Wherever a method is named below, the value is a machine-learned estimate of what it would give, not a calculation or measurement. Some random noise has been added.

Evaluating the segregation energy for Gd on Si(100) with an extra sulfur atom between lattice sites at the interface (remark: an idealized interface) with estimated r2SCAN meta-GGA gives -6.6 eV.
Question: For Pt on Ge's site next to Zr on Ge's site in diamond-cubic Ge (Fd-3m), what is the Eb (neutral pair from neutral constituents, isolated defects minus complex) in estimated HSE06 hybrid DFT? Answer: about 1.57 eV.
If estimated HSE06 hybrid DFT is used for a fluorine–boron defect pair (F_N–B_i) in wurtzite GaN, the resulting pair binding energy for neutral defects (isolated defects minus complex) is about 0.6 eV.
The relaxed interfacial work of separation for an interface holding oxygen at a coverage of 0.89 ML between Ta(110) and HfO2(101) (tetragonal zirconia structure) (remark: not checked against measurements), according to estimated r2SCAN meta-GGA, is 0.9 J m-2.
Checked the estimated HSE06 hybrid DFT capture energy (drop in energy on adding one neutral interstitial to the neutral cluster) for the defect in α-germanium made by adding interstitial chromium to a vacant site bordered by two C in substitutional positions and got 4.5 eV.
The estimated HSE06 hybrid DFT result for the binding energy (energy cost of separating the pair) for neutral pair from neutral constituents of the Li–Ti complex (Li_i–Ti_i) in diamond cubic elemental silicon is 0.8 eV.
Question: For the (V(O) + C(Zn)) complex in zinc oxide (ZnO), what is the binding energy (positive if they attract) (between neutral defects) in estimated HSE06 hybrid DFT? Answer: about 1.16 eV.
